{"compound": "CaCo4P12", "space_group": "Im-3", "method": "ML-r²SCAN", "E_coh per atom [eV per atom]": 4.15}
{"compound": "cadmium ytterbium ruthenium oxide (Cd₂YbRuO₆)", "space_group": "P2₁/c", "method": "ML-r²SCAN", "energy separation to the next valence band of the same spin [eV]": 0.012}
{"compound": "Ca3ScRhO6", "space_group": "R-3c", "system": "at 300 K", "method": "ML-r²SCAN", "heat-capacity-weighted phonon–phonon linewidth in per cent of frequency": 2.06}
{"compound": "BaCaOS", "space_group": "Cmc21", "method": "ML-r²SCAN+SOC", "conduction-electron spin splitting [meV]": 0.0}
{"compound": "Ca₂FeTe₂Pt", "space_group": "C2/c", "method": "ML-r²SCAN", "DOS at the Fermi level [per eV per atom]": 0.120}
{"compound": "AgMg(110)–MoN(101̄0) interface", "method": "ML-r²SCAN+rVV10", "remark": "this method failed a lab check", "adhesion work (no more than twice the surface energy of the metal) [J/m^2]": 1.76}
{"compound": "YBiGa2O6", "space_group": "C2/c", "method": "ML-r²SCAN", "volume per atom [Å3/atom]": 13.7}
{"compound": "Ag₄MnZn₇Ga₄Te₁₆", "space_group": "I4̄", "method": "ML-HSEsol", "magnetic moment [μB per atom]": 0.012}
{"compound": "Y4PtIn", "space_group": "F-43m", "method": "ML-r²SCAN", "ε″ (interband, 1 eV)": 31.2}
{"compound": "lutetium scandium arsenide (LuScAs₂)", "space_group": "I4₁/amd", "method": "ML-r²SCAN", "N(EF) [per eV per atom]": 0.093}
{"compound": "potassium hexafluoroiridate(IV)", "space_group": "I4̄m2", "method": "ML-r²SCAN", "largest frequency gap in the phonon band structure [1/cm]": 136}
{"compound": "hafnium zinc copper fluoride (HfZnCuF₈)", "space_group": "R3", "method": "ML-r²SCAN", "transverse speed of sound [km s⁻¹]": 2.09}
{"compound": "Y2Ir2Sn", "space_group": "C2/c", "method": "ML-r²SCAN", "root-mean-square Fermi velocity [×10⁵ m/s]": 2.95}
{"compound": "strontium hafnium antimonide (SrHfSb₂)", "space_group": "R3̄m", "method": "ML-r²SCAN+rVV10", "minimum principal-axis bare plasma energy ħω_p,min [eV]": 1.95}
{"compound": "Co3Pt2Cu8", "space_group": "R-3m", "method": "ML-r²SCAN", "maximum atomic magnetic moment μ_max [μB]": 2.07}
{"compound": "Ti4FeIr5", "space_group": "P4/mmm", "method": "ML-r²SCAN", "real part of the dielectric constant at a wavelength of 633 nm": 13.9}